Surrogate-model predictions

ML-HSE06 predicts that a nearest-neighbor pair of a K atom at an interstitial site and Be on the Si site in 4H-SiC (P63mc) has a binding energy (Fermi level at the valence band's top) of 0.83 eV.
ML-HSE06 predicts that interstitial oxygen beside an extra, interstitial cobalt atom in monoclinic HfO2 (P21/c) has a binding energy of the -1 complex of 0.86 eV.